* monoclinic Mg8Mn3GeO16 (P2_1/c): ML-DD-r²SCANH with spin-orbit coupling bandgap difference (lowest direct − fundamental, DD-r2SCANH) 0.028 eV
* KClO3 (R3m): ML-DD-r²SCANH with spin-orbit coupling bandgap difference (lowest direct − fundamental, DD-r2SCANH) 0.068 eV